Rough figures, taken from calculations and perturbed at random

The $\mathrm{In_{Hf}}$-$\mathrm{In_{Hf}}$ associate in monoclinic hafnium oxide was studied in approximate HSE06, where its transition level (0/-2) below E$_c$ equals 4.31 eV.